{"compound": "amorphous In66Hf26Zn8 oxide", "method": "ML-r2SCAN+rVV10", "remark": "a learned potential made the glass", "Young's modulus [GPa]": 114}
{"compound": "In3Ga24SnSb4", "space_group": "P-3m1, no. 164", "method": "ML-PBEsol", "estimated band gap [eV]": 0.0}
{"compound": "Pd7Te4", "space_group": "P21212", "method": "ML-r2SCAN", "plasma energy in r2SCAN [eV]": 2.6}
{"compound": "tetragonal HfSiO4(101) contacted by tetragonal NbP(103)", "method": "ML-r2SCAN+rVV10 with HSE06 band edges", "remark": "this method failed a lab check", "electron barrier [eV]": 4.3}